Calculated results with some random noise added

monoclinic HfO2 in P21/c, Mg_Hf-Cu_i pair; approximate HSE06; 0/-1 level relative to the VBM: 2.95 eV
wurtzite AlN, Al vacancy; approximate HSE06 (remark: v_Al can rearrange into a lower defect); -2/-3 level, VBM-referenced: 2.72 eV